Surrogate-model predictions

crystal & theory & remark & result \\
\hline
AlN(11−20) (wurtzite type) with a TiN(001) overlayer & ML-predicted r2SCAN+rVV10 & this method failed its lab check & interface separation energy 1.43 J/m^2 \\
C(111) [Fd-3m] on top of MgB9N(0001) [R-3m] & ML-predicted r2SCAN+rVV10 & - & work of separation per unit area 4.96 J/m^2 \\
Pm-3m ThTe(110) on F-43m ThNiSn(110) & ML-predicted r2SCAN+rVV10 & this method failed a lab check: work of separation & work of separation per unit area 1.98 J/m^2 \\
NiGe(001) [Pnma] on top of Si3Ge(110) [P-4m2] [diamond structure (100)] & ML-predicted r2SCAN+rVV10 & this method failed a lab check: work of separation & work of separation per unit area 2.6 J/m^2 \\
NbPd3(112) [I4/mmm] on top of CuGaSe2(103) [I-42d] & ML-predicted r2SCAN+rVV10 & this method failed a lab check: work of separation & work of separation per unit area 2.15 J/m^2 \\
Li(100) [Im-3m] on top of PaN(100) [Fm-3m] & ML-predicted r2SCAN+rVV10 & - & work of separation per unit area 1.53 J/m^2 \\
Cr(100) [Im-3m] on top of Nb3Te(110) [Pm-3n] & ML-predicted r2SCAN+rVV10 & - & work of separation per unit area 4.01 J/m^2 \\
BaNb7O9(001) [P4/mmm] on top of Au(111) [Fm-3m] & ML-predicted r2SCAN+rVV10 & - & work of separation per unit area 1.36 J/m^2 \\